ML estimates for possibly hypothetical materials (not calculations).

interface between Ga(010) and anti-rutile-type Ti₂N(101) by ML-r2SCAN+rVV10 (remark: this method failed a lab check) → work of separation (WoS) 2.63 J m⁻²
C₁₇H₉ClN₂O₂ (space group P1̄, #2) by ML-r2SCAN+rVV10 → conduction-band effective mass 6.4 m₀
Lu₃ScO₆ (space group P2₁, #4) by ML-r2SCAN and r2SCAN+rVV10 → electronic part of the relative permittivity (ε_el) 4.03
Mg₂MnWO₆ (space group R3, #146) by ML-r2SCAN+U (remark: without LO-TO splitting) → top zone-centre optical mode 801 cm⁻¹
interface between Ga(010) and calcite-type CaCO₃(101̄4) by ML-r2SCAN+rVV10 (remark: this method failed a lab check) → work of separation (WoS) 0.45 J m⁻²
Ti4MnFe3 (space group I4/mmm), (116) surface by ML-DFT (r2SCAN) → surface energy γ 2.53 J m⁻²
Ag₂CdGeSe₃S (space group P2₁2₁2₁, #19) by ML-r2SCAN+rVV10 (remark: without LO-TO splitting) → top zone-centre optical mode 357 cm⁻¹
amorphous silicon-arsenic-tellurium (11 at.% Si, 43 at.% As and 46 at.% Te) by an ML model of a learned potential → mass per unit volume 4.90 g/cm^3
Sr₂CaSi₂N₂ (space group P2₁/m, #11), (301̄) surface by ML-DFT (r2SCAN) → surface energy γ 0.81 J m⁻²
NaTaO3/Na0.5Ag0.5TaO3 on SrTiO3(001) by an ML model of a dielectric-dependent hybrid + spin-orbit coupling (remark: this method failed a lab check) → conduction band lineup (second layer measured from the first layer) -0.16 eV
MnSi2Ge6Te9S2 (space group P21/c) by ML-r2SCAN and r2SCAN+rVV10 → static k value 26.2
K₃BiTe₃ (space group P2₁3, #198), antimony-for-tellurium substitution (Sb_Te) by ML-r2SCAN+rVV10 with HSE06 band edges (remark: further charges may be stable) → (-/0) charge transition level above the VBM 1.05 eV
Si2OS3 (space group P-4n2) by ML-DFT (r2SCAN) → conduction-band effective mass 0.55 m₀
amorphous Si₂₆.₂Y₉.₇B₆.₃O₂₀.₂N₃₇.₅ by ML-r2SCAN+rVV10 (remark: a learned potential made the glass) → modulus of elasticity 146 GPa
interface between Pt(111) and β-YF3-type YF₃(001) by ML-r2SCAN+rVV10 with HSE06 band edges → electron barrier height 5.49 eV
phosphine (PH₃) (space group Pnma, #62), (112) surface by ML-r2SCAN+rVV10 → surface energy γ 0.13 J m⁻²
Sr₄MgHgAs₄ (space group P4/nmm, #129) by ML-DFT (r2SCAN) → shear modulus G 27.2 GPa
ScTa₆Ge (space group Pm, #6) by ML-DFT (r2SCAN) → predicted E_gap 0.00 eV
BaYAuS₃ (space group Cmcm, #63) by ML-DFT (r2SCAN) → conduction-band effective mass 0.81 m₀
Mg₃PtSe₂O₇ (space group Cm, #8) by ML-r2SCAN+rVV10 → ΔH_f -1.80 eV per atom
V₃S₂ (space group P4/mmm, #123), (221) surface by ML-DFT (r2SCAN) → work function 4.06 eV
crystalline Nb₃WC₄/ZrO₂ interface by ML-DFT (r2SCAN) (remark: a learned potential made the glass; this method failed a lab check) → Φ_m,eff 4.05 eV
Ni5RhTe12 (space group C2/m) by ML-DFT (r2SCAN) → ρ(300 K) 42.1 μΩ-cm
HoBi₂O₄Cl (space group P4/mmm, #123) by ML-DFT (r2SCAN) → shear modulus G 42.6 GPa